Source of all values: a machine-learned model estimating the named method's output, not calculations or measurements. Some random noise has been added.

If estimated r²SCAN+rVV10 is used for the interface between Ag(111) and tetragonal zirconia-structured HfO2(101) containing carbon impurities at 8.9e14 cm⁻² (remark: this method failed a lab check: a work of adhesion's change between two substrates), the resulting relaxed work of adhesion is about 0.7 J m⁻².
The predicted binding energy of the complex for neutral pair from neutral constituents (isolated defects minus complex) for the Ga vacancy neighboring Mo incorporated on the Ga sublattice (V_Ga–Mo_Ga) in zinc-blende GaAs (F4̄3m), using estimated DFT-HSE06, is about 0.8 eV.
The estimated DFT-r2SCAN value of the segregation energy (energy change on moving the dopant from inside the semiconductor to its most stable interface site) for an interstitial chlorine atom placed at the Rh2Ge (Co2Si type)-on-Ge(111) interface (remark: an idealized interface) is -2.4 eV.
Checked the estimated DFT-HSE06 binding energy (positive if bound) for neutral defects for a vacancy of Ge next to Cd on Ge's site in diamond-cubic Ge (Fd-3m) and got 1.53 eV.
Within estimated DFT-HSE06, the E_b for neutral defects (energy cost of separating the pair) for a Si-for-S substitution neighboring a Bi-for-S substitution in 2H-molybdenum disulfide (P63/mmc) comes to 0.3 eV.
Method: estimated r²SCAN+rVV10; property: work of separation after relaxation; structure: Nb2O5(111) coated with Ta(110), with 11.9 atoms of boron per square nanometre at the boundary (remark: this method failed a lab check: a work of adhesion's change between two substrates); value: 1.48 J m⁻².
Our estimated DFT-HSE06 estimate of the binding energy (positive if they attract) (between neutral defects) for interstitial Fe next to interstitial O in zinc-blende CdTe (F-43m) is 2.25 eV.
In this work, the relaxed work of separation (impurity left on the energetically preferred surface) for the Bi(0001)-on-Ta2C(01-12) interface carrying 4.4 atoms/nm² of nitrogen (remark: this method has passed no lab check, and failed one on pairs that react) at the estimated r²SCAN+rVV10 level is 1.13 J m⁻².
Entry for the Al_Cu-Feᵢ complex in cuprite Cu₂O: estimated DFT-HSE06 E_b (neutral pair from neutral constituents, positive if bound) = about 1.9 eV.
Using estimated DFT-HSE06, we find that the association energy (positive if bound) for neutral pair from neutral constituents for a Na interstitial next to a Pt interstitial in diamond-cubic Ge (Fd-3m, No. 227) is 1.0 eV.
The estimated DFT-r2SCAN number for the segregation energy (dopant energy at the best interface site minus that inside the semiconductor) of silver at an interstitial site at the interface between Al2O3 and Si3Ge(001) (remark: an idealized interface; a learned potential made the glass) is -1.86 eV.
With estimated DFT-r2SCAN, the dopant segregation energy (best interface site relative to the semiconductor interior, negative if the interface is preferred) for a substitutional gallium atom placed at the YAu (relaxed from COD 1510318)-on-Si(110) interface (remark: an idealized interface) is about -1.3 eV.
For the association energy for neutral pair from neutral constituents (positive = bound) of Ta on the Ge site next to C on the O site in α-quartz GeO2, estimated DFT-HSE06 yields about 2.05 eV.
Q: What is the estimated r²SCAN+rVV10 relaxed separation work for the Pt(111)/Ti-terminated Ti2AlC(0001) interface after the addition of oxygen impurities at 1.1e15 cm⁻² (remark: this method has passed no lab check, and failed one on pairs that react)? A: about 0.65 J m⁻².
